# ML estimates for possibly hypothetical materials (not simulated directly)

## Tl2Se3 (Cc), Tl on Se's site, in the growth that favours it most
ML-r²SCAN with HSE06 band edges results
remark: further charges may be stable
formation energy with Fermi level in mid gap: 0.88 eV

## BiTiAsO5 (P-1), point defect v_Ti
ML-DD-RSH-CAM results
remark: further charges may be stable
transition level above valence band (+1/0): 1.07 eV

## NbP(101)/NbO2(100)
ML-r²SCAN+rVV10 with HSE06 band edges results
remark: this method failed a lab check
electron barrier: 0.47 eV

## Al(111)/Sc2Si2O7(110) interface
ML-r²SCAN+rVV10 with HSE06 band edges results
electron barrier: 1.36 eV

## Ni(110)/Bi2Se3O10(110)
ML-r²SCAN+rVV10 with HSE06 band edges results
remark: this method failed a lab check
electron barrier: 1.61 eV

## (01-12) Ba9Y2Cr6Se2S19 surface (R-3c)
ML-r²SCAN+rVV10 results
ionization energy: 4.13 eV

## Ca9Si28C63 glass (at.%, density 2.552 g/cm³)
ML-r²SCAN+rVV10 results
remark: a learned potential made the glass
formation energy: 0.24 eV/atom

## CaCo (Cmcm), (110) surface
ML-DFT (r2SCAN) results
surface energy: 0.74 J/m²

## Y12MgHPd18 (P4/mmm)
ML-DFT (PBEsol) results
shear modulus: 31.9 GPa

## GeSiSe2 (R3m)
ML-hybrid DFT (HSE06) results
estimated band gap: 0.32 eV

## Ir2P/GaAs(001) interface
ML-DFT (r2SCAN) results
interface energy: 0.94 J/m²

## Ga4AuTcN2 (P-6m2)
ML-DFT (r2SCAN) results
bulk modulus: 156 GPa

## TaMoN/6H-SiC(000-1) interface
ML-r²SCAN with HSE06 band edges results
remark: this method failed a lab check
electron barrier: 1.07 eV

## Ra2Cu(AsS4)2 (P-1)
ML-hybrid DFT (HSE06) results
estimated band gap: 1.77 eV

## YTaO4(001)/GaAs(110) interface, lattice match 3
ML-r²SCAN+rVV10 with HSE06 band edges results
valence offset (film less substrate): -3.95 eV

## YAl0.5In0.5O3/LaScO3 on LaAl0.75In0.25O3(001)
an ML model of a dielectric-dependent hybrid + spin-orbit coupling results
remark: this method failed a lab check
hole barrier from the first layer into the second: -0.33 eV